ML estimates for known or invented materials:

A neutral Na monovacancy (V_{Na}) in monoclinic Na₂MnO₃ in C2/m (Na-rich chemical potentials) was studied in ML-r2SCAN meta-GGA, where its formation energy equals 3.9 eV.
Within ML-r2SCAN+rVV10, the (102) surface of Al2BiP in I-42d (from the bulk band edges) is found to have an ionization potential of 5.2 eV.
Within ML-r2SCAN meta-GGA, tetragonal Ba₃S₂O₇ in I4/mmm is found to have a shear modulus of 36 GPa.
RuSi(100) grown on cubic CuI(100) was studied in ML-r2SCAN+rVV10 with HSE06 band edges, where its valence offset (film less substrate) equals 0.5 eV.
Within ML-r2SCAN meta-GGA, cubic Ni₃SnB in Pm3̄m is found to have a shear modulus of 51 GPa.
monoclinic Cr₂Cu₂Si₈Ni₃Pt₃ in C2/m was studied in ML-r2SCAN meta-GGA, where its shear modulus equals 81 GPa.
Within ML-r2SCAN meta-GGA, non-crystalline Ta-Si-O-N (cation ratio Ta:Si = 72:28, N/(N+O) = 0.4) (remark: a learned potential made the glass) is found to have a formation energy of -2.1 eV/atom.
NbNi₃ in contact with AlGaSb₂(110) was studied in ML-r2SCAN meta-GGA, where its interface energy equals 0.6 J/m².
the AlN/In₀.₀₆₂₅Al₀.₆₂₅Ga₀.₃₁₂₅N interface on a (101̄0) ZnO substrate was studied in ML-HSE06 + spin-orbit coupling (remark: this method failed a lab check), where its hole barrier from the first layer into the second equals -0.2 eV.
monoclinic AlAsSe in Pm was studied in ML-r2SCAN+rVV10, where its hole mass equals 0.7 m_e.
Within ML-r2SCAN meta-GGA, Ni4Ge2O in I4/mmm is found to have a mean linear thermal expansion at 300 K of 14 ppm/K.
triclinic ReH₁₂W₂C₄NCl₉ in P1̄ was studied in ML-r2SCAN+rVV10, where its hole mass equals 15 m_e.